Surrogate-model predictions

With ML-predicted r2SCAN+rVV10, we obtain for cubic Ir(110)/tetragonal Hf2Ge(101) an interface separation energy of 5.07 J m⁻².
Calculations on CoAl(110) on LaOCl(001) (matlockite structure) with ML-predicted r2SCAN+rVV10 (remark: this method failed a lab check: a work of adhesion's change between two substrates) yield a work of interfacial separation per unit area of 0.42 J m⁻².
Calculations on C49 ZrSi2(001)/ε-GaSe(0001) with ML-predicted r2SCAN+rVV10 (remark: this method failed a lab check: work of separation) yield an interface separation energy of 0.39 J m⁻².
With ML-predicted r2SCAN+rVV10, we obtain for P63/mmc V2AlC(10-10) on Im-3m Cr(110) an interface separation energy of 3.47 J m⁻².
Calculations on CrB-type TaB(010)/rutile IrO2(101) with ML-predicted r2SCAN+rVV10 yield an interface separation energy of 5.56 J m⁻².
Calculations on tetragonal MoO2(101)/delafossite PtCoO2(0001) with ML-predicted r2SCAN+rVV10 yield an interface separation energy of 4.03 J m⁻².
Calculations on Nb(110) on Mo-ended MoB2(0001) (rhombohedral MoB2 structure) with ML-predicted r2SCAN+rVV10 (remark: this method has passed no lab check, and failed one on pairs that react) yield a work of interfacial separation per unit area of 5.11 J m⁻².
Calculations on tetragonal NbAs(103)/cubic Fe(110) with ML-predicted r2SCAN+rVV10 yield an interface separation energy of 3.43 J m⁻².
Calculations on the Y2Si2O7(110)/La(001) interface with ML-predicted r2SCAN+rVV10 (remark: this method failed a lab check: a work of adhesion's change between two substrates) yield a work of interfacial separation per unit area of 1.17 J m⁻².
Calculations on Pna21 ZnSiN2(010) on P-31m BaSb2O6(10-11) with ML-predicted r2SCAN+rVV10 yield an interface separation energy of 1.93 J m⁻².
With ML-predicted r2SCAN+rVV10, we obtain for hcp Os(0001)/B2 YAg(100) an interface separation energy of 3.93 J m⁻².
Calculations on rhombohedral Ba3Nb2O8(0001)/tetragonal SnO2(100) with ML-predicted r2SCAN+rVV10 yield an interface separation energy of 0.53 J m⁻².
With ML-predicted r2SCAN+rVV10, we obtain for Al(001) on HfSiO4(100) (zircon structure) (remark: this method failed a lab check: a work of adhesion's change between two substrates) a work of interfacial separation per unit area of 0.85 J m⁻².
Calculations on I4/m Zr5Te4(100) on Pnma YAlO3(100) with ML-predicted r2SCAN+rVV10 (remark: this method failed a lab check: work of separation) yield an interface separation energy of 1.12 J m⁻².
Calculations on fcc Cu(100)/rhombohedral AgScO2(01-12) with ML-predicted r2SCAN+rVV10 (remark: this method failed a lab check: work of separation) yield an interface separation energy of 1.34 J m⁻².
With ML-predicted r2SCAN+rVV10, we obtain for ilmenite-type CaSnO3(10-14)/perovskite PrScO3(100) an interface separation energy of 2.17 J m⁻².